Learned estimates of DFT results (not simulated directly):

crystal & symmetry & functional & spin-splitting parameter α of the conduction band [eV Å] \\
\hline
B24H40N2Ge2 & P-1 & ML-r2SCAN + SOC & 0.0000 \\
rhombohedral EuThVC$_{2}$N$_{2}$O$_{6}$ & R3c & ML-r2SCAN + SOC & 0.1087 \\
monoclinic Tl$_{2}$YBiSe$_{4}$ & P2/m & ML-r2SCAN + SOC & 0.0000 \\
triclinic N$_{28}$H$_{36}$Te$_{2}$ & P$\bar{1}$ & ML-r2SCAN + SOC & 0.0000 \\
trigonal ITeBr & P3m1 & ML-r2SCAN + SOC & 0.8222 \\
triclinic LiScHf$_{2}$N$_{4}$ & P1 & ML-r2SCAN + SOC & 0.0820 \\
triclinic C$_{24}$H$_{42}$Br$_{2}$N$_{2}$S$_{2}$Si$_{2}$ & P$\bar{1}$ & ML-r2SCAN + SOC & 0.0000 \\
orthorhombic RbIO$_{4}$ (rubidium metaperiodate) & Pnma & ML-r2SCAN + SOC & 0.0000 \\
hexagonal Rb$_{8}$As$_{2}$Se & P6$_{3}$/m & ML-r2SCAN + SOC & 0.0000 \\
AlB2BiO6 & R-3c & ML-r2SCAN + SOC & 0.0000 \\
tetragonal TlSn$_{2}$Br$_{5}$ & I4/mcm & ML-r2SCAN + SOC & 0.0000 \\
orthorhombic CaCoTe$_{2}$O$_{8}$ & Cmcm & ML-r2SCAN + SOC & 0.0000 \\